Within ML-r2SCAN+rVV10, La8IrPt3Te4 in R-3m is found to have a shear modulus of 26.6 GPa.

Within ML-r²SCAN, Zr6Al4V2Si2Sn in No. 38 is found to have a shear modulus of 84 GPa.

Within ML-r2SCAN+rVV10, intermetallic Rh2Al2Bi in No. 11 is found to have a shear modulus of 35.3 GPa.

Within ML-r²SCAN, intermetallic CaLaAg4 in No. 44 is found to have a shear modulus of 17.1 GPa.

intermetallic SrAu6Al3 in No. 12 was studied in ML-r²SCAN, where its shear modulus equals 27.6 GPa.

Within ML-r2SCAN+U, Li10Fe6VP8O32 in No. 1 is found to have a shear modulus of 42.7 GPa.

ordered NiSe0.2S0.8 in No. 84 was studied in ML-r²SCAN, where its shear modulus equals 36.4 GPa.

Within ML-r²SCAN, intermetallic Be11Co2Cu6Ni6 in No. 187 is found to have a shear modulus of 88 GPa.